A fitted model's guesses for known or invented materials

amorphous silicon lutetium sodium oxynitride (Lu/(Si+Lu+Na) = 0.21, Na/(Si+Lu+Na) = 0.09, N/(N+O) = 0.5) | ML-r2SCAN+rVV10 (remark: a learned potential made the glass) | mean coordination of the cations: 4.53
As2O5 (space group Pbam) | ML-r2SCAN meta-GGA | mean longitudinal polar phonon: 75.8 meV
TaY2S5 (space group R-3m, No. 166) | ML-r2SCAN+rVV10 | rms Fermi velocity: 3.69 ×10⁵ m/s
Pt2NiY (space group P4/mmm, No. 123) | ML-r2SCAN meta-GGA | cohesive energy with spin-orbit coupling: 5.53 eV/atom
Ir2Sn6AgY10Sr3 (space group C2/m, No. 12) | ML-r2SCAN meta-GGA | rms Fermi velocity: 2.47 ×10⁵ m/s
InY6S5 (space group C2/m, No. 12) | ML-r2SCAN meta-GGA | bulk over shear modulus: 1.66
In0.5625Al0.25Ga0.1875As–Ga0.125Al0.875Sb heterointerface, (001) orientation, at the in-plane lattice constant of GaSb | ML-HSE06 + SOC | predicted first layer's gap: 0.525 eV
tetragonal Nb3B2(100)/monoclinic TaSb2(20-1) junction | ML-r2SCAN+rVV10 | shortest distance across: 2.24 Å
Ga8Zn9Mg3P16 (space group Pnma, No. 62) | ML-r2SCAN+rVV10 and r2SCAN | highest polar longitudinal frequency: 406 cm-1
Ru(0001)/Mo2N(001) | ML-r2SCAN+rVV10 | spacing: 2.19 Å
C6H15Mg3OP2 (space group P-3) | ML-r2SCAN+rVV10 | elastic constant (C12): 12 GPa
MnCu7 (space group C2/m) | ML-r2SCAN meta-GGA | largest atomic moment: 3.84 μB